# Predictions of a model fitted to DFT

When the (130) surface of Sr3Zr2O5Se2 (space group Cmc21) is calculated with ML-r²SCAN, the γ$_{surf}$ is 0.8 J m-2.

When the (101) surface of Y2NbW6N6 (space group P-4) is calculated with ML-r²SCAN, the γ$_{surf}$ is 2.4 J m-2.

We ran ML-r2SCAN+rVV10 on the (213) face of Rb$_{2}$TeF$_{4}$ (space group I4/mmm) and found that its γ$_{surf}$ is 0.2 J m-2.

We ran ML-r2SCAN+rVV10 on the (20-25) surface of Tl3PbAl7S13 (space group R3c) and found that its γ$_{surf}$ is 0.5 J m-2.

We ran ML-r2SCAN+rVV10 on the (1$\bar{1}$2) face of NaLi$_{5}$Cl$_{12}$ (space group P$\bar{1}$) and found that its γ$_{surf}$ is 0.2 J m-2.

When the (100) surface of HfInAl (space group I41/amd) is calculated with ML-r2SCAN+rVV10, the γ$_{surf}$ is 1.5 J m-2.

We ran ML-r²SCAN on the (01$\bar{1}$) face of Ca$_{2}$ScTl$_{7}$Sb$_{8}$Pb$_{14}$O$_{48}$ (space group P$\bar{1}$) and found that its γ$_{surf}$ is 0.7 J m-2.

When the (100) face of TiRhPdZn (space group I$\bar{4}$m2) is calculated with ML-r²SCAN, the γ$_{surf}$ is 2.0 J m-2.